Estimated by a model fitted to DFT

When the complex formed by C on the O site and an O vacancy defect in cubic yttrium oxide is calculated with estimated hybrid DFT (HSE06) (remark: shallow levels aren't counted), the transition level above valence band (0/-1) is 4.01 eV.
We ran ML-estimated hybrid DFT (HSE06) on the complex formed by Ca on the Al site and a C interstitial in rhombohedral lanthanum aluminate (remark: shallow levels aren't counted) and found that its transition level above valence band (0/-1) is 3.15 eV.
When the complex formed by Be on the In site and an In vacancy defect in cubic indium oxide is calculated with ML-predicted hybrid DFT (HSE06) (remark: shallow levels aren't counted), the transition level above valence band (-1/-3) is 2.51 eV.
We ran ML-predicted hybrid DFT (HSE06) on the complex formed by Re on the Al site and a H interstitial in B3 aluminum arsenide (remark: shallow levels aren't counted) and found that its transition level above valence band (0/-1) is 1.44 eV.
When the complex formed by Na on the Si site and a Ni interstitial in sinoite (disilicon dinitride oxide) is calculated with ML-hybrid DFT (HSE06) (remark: shallow levels aren't counted), the transition level above valence band (0/-1) is 1.8 eV.
When interstitial C next to interstitial H in HfZrO4 [Pc] (an ordered alloy) is calculated with ML-estimated hybrid DFT (HSE06) (remark: shallow levels aren't counted), the transition level above valence band (-1/-3) is 4.44 eV.
We ran ML-estimated hybrid DFT (HSE06) on Nb on Sn's site next to interstitial Mn in rutile SnO2 [P42/mnm] (remark: shallow levels aren't counted) and found that its transition level above valence band (+5/+4) is 0.36 eV.
We ran ML-estimated hybrid DFT (HSE06) on the complex formed by Be on the Mo site and Ta on the Mo site in 2H-molybdenum disulfide [P63/mmc, no. 194] (remark: shallow levels aren't counted) and found that its transition level above valence band (-2/-3) is 1.14 eV.
When the complex formed by W on the Zr site and Zn on the Zr site in baddeleyite (zirconia) is calculated with estimated hybrid DFT (HSE06) (remark: shallow levels aren't counted), the transition level above valence band (-2/-3) is 5.15 eV.
We ran ML-predicted hybrid DFT (HSE06) on the complex formed by P on the N site and a K interstitial in wurtzite aluminum nitride (remark: shallow levels aren't counted) and found that its transition level above valence band (+2/+1) is 0.5 eV.
When the complex formed by S on the N site and a Li interstitial in beta-silicon nitride is calculated with ML-estimated hybrid DFT (HSE06) (remark: shallow levels aren't counted), the transition level above valence band (0/-2) is 4.93 eV.
When La on Ti's site next to Li on Ti's site in rutile TiO2 [P42/mnm] is calculated with estimated hybrid DFT (HSE06) (remark: shallow levels aren't counted), the transition level above valence band (-1/-2) is 0.77 eV.